1. non-crystalline Ti0.79H0.15O0.06 (ρ = 2.153 g/cm³): ML-r2SCAN+rVV10 (remark: a learned potential made the glass) formation energy -0.3 eV/atom
2. single-layer ZrSe2/Ir(110): ML-r2SCAN+rVV10 unrelaxed work of separation 1.9 J/m²
3. NiAl(110) on SrHfO3(001) (orthorhombic perovskite structure): ML-r2SCAN+rVV10 with HSE06 band edges electron barrier 1.9 eV
4. Fm-3m Al(110) deposited on R-3m RbLaS2(10-14): ML-r2SCAN+rVV10 with HSE06 band edges (remark: this method failed a lab check) electron barrier 0.7 eV
5. CaAg2Ti2O6 in R-3: ML-HSE06 predicted band gap 3.6 eV
6. Cu8Zn3Mg4Y in Amm2: ML-r²SCAN formation energy -0.1 eV/atom
7. CsY(SeO4)2 in P-3: ML-HSE06 electronic permittivity 2.4
8. TiHf8ScN12 in C2/m, (40-1)-oriented surface: ML-r²SCAN work function 2.7 eV